Estimated by a model fitted to DFT

orthorhombic MgSiN2(120)/orthorhombic InI(001) interface / estimated r2SCAN+rVV10 / work of separation: 0.82 J/m²